Calculated results with some random noise added

At the approximate HSE06 hybrid DFT level, the Ti–Sr complex (Ti(Hf)–Sr(Hf)) in ferroelectric orthorhombic HfO2 shows a transition level ε(2-/3-) measured from the VBM of 4.09 eV.